Please note that all values here are machine-learned estimates of the indicated method's results, not actual calculations or measurements. Some random noise has been added.

Result for substitutional H on the O site directly beside the N_O substitutional defect in rock-salt MgO, ML-predicted HSE06 level, defect-pair binding energy (all species neutral, positive for attraction): 1.0 eV.
The short answer is that the ML-predicted HSE06 binding energy (neutral pair relative to its separate neutral parts, positive if bound) for the first-neighbour pair formed by one Fe atom in an interstitial position and a single Na atom replacing Cd in CdTe (F-43m) is about 1.60 eV.
Here the defect-pair binding energy (all species neutral, positive for attraction) for one Cl atom in an interstitial position as a nearest neighbour of a single Ba atom replacing W in bulk 2H-WS2 is given by ML-predicted HSE06 as 1.1 eV.
The table lists the ML-predicted HSE06 binding energy (cost of moving the two defects far apart, all species neutral) for the first-neighbour pair formed by P at a site normally held by O and the Cu_i defect in Y2O3 as about 4.4 eV.
Property: pair binding energy (neutral charge states, negative if unbound); system: a pair of adjacent defects in Sc2O3 (Ia-3) comprising Cl at an interstitial site and Si occupying one O site; ML-predicted HSE06 value: about 3.16 eV.
In ML-predicted HSE06, the defect binding energy (pair and separate parts all uncharged, positive means bound) associated with the Cl_i defect adjacent to an interstitial Zr atom in SrTiO3 (I4/mcm) is 3.8 eV.
Within ML-predicted HSE06, the defect-defect binding energy for In substituting for Ga directly beside the Pd interstitial in GaAs (remark: all defects neutral) comes to 0.3 eV.
[ML-predicted HSE06] The defect binding energy (pair and separate parts all uncharged, positive means bound) for Cr at an interstitial site as a nearest neighbour of a single Na atom replacing Si in ZrSiO4 (I41/amd) is about 9.3 eV.
Our ML-predicted HSE06 estimate of the neutral-pair binding energy for Ru substituting for La adjacent to a single Co interstitial in rhombohedral LaAlO3 is 2.25 eV.
The ML-predicted HSE06 result for the neutral-pair binding energy of monolayer WSe2 containing As occupying one W site and the Pd_W substitutional defect as nearest neighbours is 0.89 eV.
We consider substitutional Sr on the Si site in the first coordination shell of a single F atom replacing O in orthorhombic Si2N2O, for which the ML-predicted HSE06 binding energy (separated minus paired, all defects neutral) is 6.4 eV.
According to ML-predicted HSE06, the pairwise binding energy for a defect pair in monolayer MoS2 with a single Sb atom replacing S next to one Bi atom in place of a host S atom (remark: all defects neutral) equals 0.30 eV.
Method: ML-predicted HSE06; property: defect-defect binding energy; structure: a defect pair in orthorhombic Si2N2O with substitutional Sr on the Si site next to the F-on-O substitution (remark: all defects neutral); value: 6.5 eV.
The ML-predicted HSE06 value of the pair binding energy (neutral charge states, negative if unbound) for the W interstitial adjacent to S occupying one O site in rutile TiO2 is 0.2 eV.
The ML-predicted HSE06 number for the pair binding energy of the nearest-neighbour configuration of one Ni atom in place of a host In atom and the H interstitial in InGaAs2 (remark: all defects neutral) is 1.3 eV.
Entry for C substituting for Si with H at an interstitial site as its nearest neighbour in Si2N2O: ML-predicted HSE06 binding energy (cost of moving the two defects far apart, all species neutral) = about 3.1 eV.
What does ML-predicted HSE06 give for the neutral-state binding energy of the first-neighbour pair formed by Se occupying one O site and Bi substituting for O in bixbyite In2O3? 0.40 eV.
The value we adopt for the ML-predicted HSE06 pair binding energy of a complex of the In-on-Si substitution and interstitial Co at nearest-neighbour separation in orthorhombic Si2N2O (remark: all defects neutral) is about 5.3 eV.
